Surrogate-model predictions

| crystal | functional | remark | separation work [J/m^2] |
|---|---|---|---|
| MoTe2(001) [P2_1/m]/LaRh2(111) [Fd-3m] junction | ML-predicted r2SCAN+rVV10 | - | 1.5 |
| YbHg(110) [Pm-3m]/TiB(210) [Pnma] junction | ML-predicted r2SCAN+rVV10 | - | 2.2 |
| PbTe(111) [Fm-3m]/MoSe2(0001) [P6_3/mmc] junction | ML-predicted r2SCAN+rVV10 | - | 0.3 |
| Cr3Si(110) [Pm-3n]/Pt3Ge(112) [I4/mcm] junction | ML-predicted r2SCAN+rVV10 | - | 5.1 |
| Pnma IrSi(011) on I41/a BaMoO4(101) | ML-predicted r2SCAN+rVV10 | this method failed a lab check: work of separation | 0.9 |
| TiC(100) [Fm-3m]/NbAu2(11-20) [P6/mmm] junction | ML-predicted r2SCAN+rVV10 | - | 2.7 |
| P63/mmc Ti2AlN(0001) on P4/mbm Hf3Si2(111) | ML-predicted r2SCAN+rVV10 | - | 4.3 |
| In(101) [I4/mmm]/BaAu2P4(001) [Fddd] junction | ML-predicted r2SCAN+rVV10 | this method failed a lab check: work of separation | 1.2 |
| BaNbO3(100) [Pm-3m]/BaSrTi2O6(110) [I4mm] [perovskite (100)] junction | ML-predicted r2SCAN+rVV10 | this method failed a lab check: work of separation | 3 |
| NbSe3(10-1) [P2_1/m]/CdSe(11-20) [P6_3mc] junction | ML-predicted r2SCAN+rVV10 | this method failed a lab check: work of separation | 0.3 |
| ThN(100) [Fm-3m]/CuS2(100) [Pa-3] junction | ML-predicted r2SCAN+rVV10 | - | 2.9 |
| I41md NbAs(101) on Pm-3n W(111) | ML-predicted r2SCAN+rVV10 | - | 4.7 |